Surrogate-model predictions for materials that may not exist

We ran an ML model of a dielectric-dependent hybrid with spin–orbit coupling on the BiAlO3/CaxPb1−xSnO3 (x = 0.5) heterojunction, coherently strained to (001)-oriented KNbO3 (remark: this method failed a lab check) and found that its ΔEv (BiAlO3 relative to Ca0.5Pb0.5SnO3) is -0.18 eV.
We ran an ML model of a dielectric-dependent hybrid with spin–orbit coupling on the BaxPb1−xSnO3 (x = 0.5)/LaxY1−xLuO3 (x = 0.5) heterojunction, coherently strained to (001)-oriented Ba0.5Pb0.5Zr0.25Sn0.75O3 (remark: this method failed a lab check) and found that its ΔEv (Ba0.5Pb0.5SnO3 relative to La0.5Y0.5LuO3) is -0.52 eV.
We ran an ML model of a dielectric-dependent hybrid with spin–orbit coupling on the KNbO3/Ca0.5Pb0.5Sn0.25Ti0.75O3 heterojunction, coherently strained to (001)-oriented GdScO3 (remark: this method failed a lab check) and found that its ΔEv (KNbO3 relative to Ca0.5Pb0.5Sn0.25Ti0.75O3) is -1.05 eV.
When the BaZrO3/BaTiO3 heterojunction, coherently strained to (001)-oriented KTaO3 is calculated with an ML model of a dielectric-dependent hybrid with spin–orbit coupling (remark: this method failed a lab check), the ΔEv (BaZrO3 relative to BaTiO3) is -0.64 eV.
When β-Al0.75Ga1.25O3/β-Al0.5In0.25Ga1.25O3 on β-Al0.25In0.25Ga1.5O3(−201) is calculated with an ML model of a dielectric-dependent hybrid with spin–orbit coupling (remark: this method failed a lab check), the ΔEv (β-Al0.75Ga1.25O3 relative to β-Al0.5In0.25Ga1.25O3) is -0.21 eV.
We ran an ML model of a dielectric-dependent hybrid with spin–orbit coupling on Ba0.5Pb0.5HfO3/KTa0.75Nb0.25O3 on BaHf0.25Ti0.75O3(001) (remark: this method failed a lab check) and found that its ΔEv (Ba0.5Pb0.5HfO3 relative to KTa0.75Nb0.25O3) is 0.58 eV.
We ran an ML model of a dielectric-dependent hybrid with spin–orbit coupling on the PbZrO3/Sr0.5Ca0.5Zr0.75Ti0.25O3 heterojunction, coherently strained to (001)-oriented Ca0.5Pb0.5ZrO3 (remark: this method failed a lab check) and found that its ΔEv (PbZrO3 relative to Sr0.5Ca0.5Zr0.75Ti0.25O3) is 1.12 eV.
When the BaZrO3/SrHfxTi1−xO3 (x = 0.75) heterojunction, coherently strained to (001)-oriented PbHfO3 is calculated with an ML model of a dielectric-dependent hybrid with spin–orbit coupling (remark: this method failed a lab check), the ΔEv (BaZrO3 relative to SrHf0.75Ti0.25O3) is -0.14 eV.
When β-Al0.75In0.5Ga0.75O3/β-AlGaO3 on β-Al0.25In0.25Ga1.5O3(010) is calculated with an ML model of a dielectric-dependent hybrid with spin–orbit coupling (remark: this method failed a lab check), the ΔEv (β-Al0.75In0.5Ga0.75O3 relative to β-AlGaO3) is 0.03 eV.
We ran an ML model of a dielectric-dependent hybrid with spin–orbit coupling on the BaHfxTi1−xO3 (x = 0.25)/KNbO3 heterojunction, coherently strained to (001)-oriented K0.5Na0.5NbO3 (remark: this method failed a lab check) and found that its ΔEv (BaHf0.25Ti0.75O3 relative to KNbO3) is 0.00 eV.
We ran an ML model of a dielectric-dependent hybrid with spin–orbit coupling on PbSnO3/BiGaO3 on KTa0.5Nb0.5O3(001) (remark: this method failed a lab check) and found that its ΔEv (PbSnO3 relative to BiGaO3) is -0.37 eV.
We ran an ML model of a dielectric-dependent hybrid with spin–orbit coupling on the SrZrO3/AgNbO3 heterojunction, coherently strained to (001)-oriented Ba0.5Pb0.5Zr0.5Ge0.5O3 (remark: this method failed a lab check) and found that its ΔEv (SrZrO3 relative to AgNbO3) is -1.26 eV.